R3̄ ZnGeTe₃ has a room-temperature ML-estimated c-axis lattice constant of 1.221 nm.
Sb₂Te₂.₁₅Se₀.₈₅ (R3̄m) has an ML-estimated lattice parameter c of approximately 39.19 angstroms.